Output of a DFT surrogate for possibly hypothetical materials (not calculations):

We ran ML-r2SCAN meta-GGA on a (10-10) slab of Na3Ti8Al8Co12Te22 (space group P3m1) and found that its adsorption energy of NH3 calculated with the r²SCAN functional is -1.2 eV.

When O replacing S (OS) in Sb2AsS2 (space group C2/m) is calculated with ML-r2SCAN+rVV10 with HSE06 band edges (remark: further charges may be stable), the charge-state transition level (+/0) referenced to the VBM is 0.0 eV.